Approximate values: calculated results with some random noise added.

The approximate r2SCAN+rVV10 with HSE06 band edges data give the VBO (film relative to the substrate) for P63/mmc InGaO3(0001) on Fm-3m Li2O(111) as about -2.76 eV.
In the case of Mo₃Ga deposited on a-HfO₂ (remark: a learned potential made the glass), the unrelaxed interfacial separation energy per unit area from approximate DFT-r2SCAN is about 1.51 J/m^2.
The approximate DFT-HSE06 association energy for E_F at the VBM (positive if bound) for the (Hf(Si)–O(N)) defect complex in beta-Si₃N₄ (P6₃/m, No. 176) is about 0.89 eV.
The short answer is that the approximate DFT-HSE06 ΔE (substituting for As in bulk Al₀.₅Ga₀.₅As, relative to the main interface site) for tellurium occupying the arsenic site at the boundary between the Al₀.₅Ga₀.₅As layer and the underlying GaAs(001) (1.56×10¹⁴ cm⁻²) is 0.0 eV.
